Estimated by a model fitted to DFT

## I4/mcm Cr5B3(001) on Im-3m Mo(111)
estimated r²SCAN+rVV10 results
work of separation per unit area: 5.39 J/m^2